Calculated results with some random noise added

approximate r2SCAN run on zinc-blende ZnS, interstitial Ru atom [+2] (remark: If the spin changes on the way, to 2 unpaired electrons, the barrier in r2SCAN in the smaller cell could be as low as 1.80 eV; If the spin changes on the way, to 4 unpaired electrons, the barrier in r2SCAN could be as low as 1.71 eV; If the spin changes on the way, to 4 unpaired electrons, the barrier in HSE06 could be as low as 1.87 eV) finished: migration barrier (in all three dimensions) = 2.37 eV
approximate HSE06 run on 4H-SiC (space group P63mc), Be at a site normally held by Si directly beside a single Ge atom replacing Si (remark: Be_Si–Ge_Si(+1) may not be converged; at or just beyond a band edge in HSE06) finished: charge transition level (+1/0) below the conduction band minimum = 3.24 eV
approximate HSE06 run on monoclinic HfO2, N_i interstitial beside an extra, interstitial N atom finished: transition level for +4/+2 relative to the VBM = 0.85 eV
approximate HSE06 run on m-ZrO2, complex of Cl replacing an O atom and a V_O vacancy finished: transition level above valence band (+2/+1) = 4.19 eV
approximate HSE06 run on alpha-Al2O3 (space group R-3c), C_O-Y_Al pair (remark: the host may rearrange around C_O–Y_Al(+2)) finished: transition level for +3/+2 relative to the VBM = 2.26 eV
approximate HSE06 run on wurtzite GaN, Li on Ga's site next to a vacancy of N finished: binding energy of the pair in charge state +1 = 2.51 eV
approximate HSE06 run on monoclinic Ga2O3, O vacancy next to S at a site normally held by O finished: pair binding energy at total charge +2 = 0.91 eV
approximate r2SCAN run on HfZrO4 (space group Pc), mobile interstitial Ga [+1], ordered ferroelectric finished: migration barrier (along [1 0 0]) = 0.98 eV
approximate HSE06 run on w-AlN, C_N substitution paired with C substituting for N (remark: C_N–C_N(+4) may not be converged; C_N(+5) may not be converged) finished: binding energy when E_F lies at the valence band's top = 1.98 eV
approximate HSE06 run on SiGe (space group F-43m), In migration by the interstitial mechanism, ordered zinc-blende, charge +1 (remark: In r2SCAN the search met a form with two or more host atoms on other elements' sites, 1.3 eV under the path's top) finished: long-range migration barrier (in all three dimensions) = 1.88 eV
approximate HSE06 run on fluorite CaF2, nearest-neighbour pair of the Ca vacancy and a single O atom replacing F (remark: O_F–v_Ca can rearrange into a lower defect; the host may rearrange around O_F(+1); the host may rearrange around v_Ca(+1); a lower state of v_Ca(+1) may be missing) finished: binding energy of the pair in charge state +2 = 2.52 eV
approximate r2SCAN run on In2O3, Br_i [+1], bixbyite finished: rate-limiting migration barrier (in all three dimensions) = 1.07 eV
approximate HSE06 run on quartz-type GeO2, Hf on Ge's site next to Y on Ge's site (remark: Hf_Ge–Y_Ge(0) is lower with its parts further apart; Y_Ge can rearrange into a lower defect) finished: binding energy (positive if they attract) (between neutral defects) = -0.09 eV
approximate HSE06 run on beta-Si3N4 (space group P63/m), complex of a vacancy on the Si site and an O interstitial (remark: v_Si–O_i(-2) can rearrange into a lower defect; v_Si–O_i can rearrange into a lower defect; v_Si can rearrange into a lower defect) finished: binding energy of the pair in charge state -2 = 1.54 eV
approximate HSE06 run on C (space group Fd-3m), N on C's site next to P on C's site finished: defect-pair binding energy for N_C(+1) + P_C(+1) → N_C–P_C(+2) = -0.79 eV
approximate HSE06 run on cubic GaP, V_P defect with Te at a site normally held by P as its nearest neighbour (remark: Te_P–v_P can rearrange into a lower defect; v_P can rearrange into a lower defect) finished: binding energy (attraction positive) for Te_P(+1) + v_P(-1) → Te_P–v_P(0) = 1.11 eV
approximate HSE06 run on CuAu-type InGaAs2, S on As's site next to a vacancy of As, an ordered alloy finished: fixed-charge binding energy (q = 0) = -0.31 eV
approximate HSE06 run on bulk 2H-WS2, Al interstitial in the +1 charge state (remark: r2SCAN's barrier changed by -0.12 eV from the smaller supercell to the larger, so it may not be converged in the cell's size) finished: kinetic barrier to long-range diffusion (within the (0 0 1) plane) = 1.5 eV
approximate HSE06 run on MgO (space group Fm-3m), Ti on Mg's site finished: transition level above valence band (+1/0) = 5.69 eV
approximate HSE06 run on diamond cubic Si (space group Fd-3m), C interstitial with Pt on the Si sublattice as its nearest neighbour (remark: Pt_Si–C_i(0) can rearrange into a lower defect; the host may rearrange around Pt_Si–C_i(0); Pt_Si–C_i can rearrange into a lower defect) finished: binding energy of the complex formed via Pt_Si(0) + C_i(0) → Pt_Si–C_i(0) = 1.57 eV